Pd3Ga4La11I10 (space group F-43m) was studied in ML-r2SCAN+rVV10, where its σ_abs/V for a small spherical nanoparticle in water at λ = 400–700 nm equals 18 μm²/μm³.